Machine-learning estimates, not calculations

When the (Coᵢ–Cl_O) defect complex in baddeleyite (zirconium(IV) oxide) is calculated with ML-predicted DFT-HSE06, the E_bind (positive = bound) for Fermi level at the conduction band minimum is 0.54 eV. When the (Oᵢ–Mg_Hf) defect complex in monoclinic hafnium(IV) oxide is calculated with estimated DFT-HSE06, the E_bind (positive = bound) for (Mg_Hf–Oᵢ) (q = -4) from Mg_Hf (q = -2) + Oᵢ (q = -2) is -0.52 eV. We ran surrogate DFT-HSE06 on the (Mnᵢ–F_N) defect complex in orthorhombic disilicon dinitride oxide [Cmc2₁] and found that its E_bind (positive = bound) for (F_N–Mnᵢ) (q = -3) from F_N (q = -2) + Mnᵢ (q = -1) is 0.53 eV. We ran ML-DFT-HSE06 on Al on In's site next to interstitial Li in bixbyite In2O3 [Ia-3] and found that its E_bind (positive = bound) for (Al_In–Liᵢ) (q = +1) from Al_In (q = 0) + Liᵢ (q = +1) is 0.2 eV. We ran ML-DFT-HSE06 on the (Re_Zr–La_Zr) defect complex in tetragonal zirconium(IV) silicate [I4₁/amd] and found that its E_bind (positive = bound) for neutral defects is 3.91 eV. When the (v_O–Sn_Y) defect complex in bixbyite yttrium sesquioxide is calculated with ML-estimated DFT-HSE06, the E_bind (positive = bound) for (Sn_Y–v_O) (q = +1) from Sn_Y (q = +1) + v_O (q = 0) is 1.46 eV. We ran surrogate DFT-HSE06 on the (Te_Si–F_C) defect complex in 4H-carborundum and found that its E_bind (positive = bound) for (F_C–Te_Si) (q = +1) from F_C (q = +1) + Te_Si (q = 0) is 2.45 eV. We ran surrogate DFT-HSE06 on the (Mo_Cu–Ag_Cu) defect complex in cubic red copper oxide [Pn-3m] and found that its E_bind (positive = bound) for (Ag_Cu–Mo_Cu) (q = +1) from Ag_Cu (q = 0) + Mo_Cu (q = +1) is 0.12 eV. When interstitial vanadium (V, which isn't a vacancy) next to interstitial vanadium (V, which isn't a vacancy) in diamond cubic Si [Fd-3m] is calculated with ML-estimated DFT-HSE06, the E_bind (positive = bound) for (vanadiumᵢ–vanadiumᵢ) (q = +2) from vanadiumᵢ (q = +1) + vanadiumᵢ (q = +1) is 0.7 eV. When the (Feᵢ–Li_Zn) defect complex in zinc monoxide is calculated with surrogate DFT-HSE06, the E_bind (positive = bound) for (Li_Zn–Feᵢ) (q = 0) from Li_Zn (q = -1) + Feᵢ (q = +1) is 1.05 eV. We ran ML-estimated DFT-HSE06 on Hf on Si's site next to Li on Si's site in beta-Si3N4 [P63/m] and found that its E_bind (positive = bound) for (Hf_Si–Li_Si) (q = -2) from Hf_Si (q = 0) + Li_Si (q = -2) is 0.5 eV. We ran ML-predicted DFT-HSE06 on the (Te_Ge–Bi_Ge) defect complex in germanium and found that its E_bind (positive = bound) for neutral defects is 0.33 eV. We ran ML-predicted DFT-HSE06 on the (Liᵢ–Na_Ga) defect complex in gallium monoarsenide and found that its E_bind (positive = bound) for (Na_Ga–Liᵢ) (q = -1) from Na_Ga (q = -2) + Liᵢ (q = +1) is 0.83 eV. When Fe on Hf's site next to Sb on Hf's site in HfSiO4 [I41/amd] is calculated with surrogate DFT-HSE06, the E_bind (positive = bound) for Fermi level at the valence band maximum is -0.72 eV. We ran surrogate DFT-HSE06 on the (O_Sn–Mg_Sn) defect complex in rutile tin(IV) oxide [P4₂/mnm] and found that its E_bind (positive = bound) for (Mg_Sn–O_Sn) (q = 0) from Mg_Sn (q = -1) + O_Sn (q = +1) is 2.15 eV. We ran ML-estimated DFT-HSE06 on the (Y_Ga–Sn_Ga) defect complex in gallium mononitride and found that its E_bind (positive = bound) for neutral defects is -0.03 eV.